Estimated by a model fitted to DFT

ML-estimated r²SCAN+rVV10 gives a cubic NbO (100)/cubic MgS (100) stack (remark: this method failed a lab check: work of separation) a work of separation of 1 J/m².
ML-estimated r²SCAN+rVV10 predicts that I41md NbAs(101) on I-42m Cu2CdSiTe4(001) (remark: this method failed a lab check: work of separation) has a work of separation of 1.2 J/m².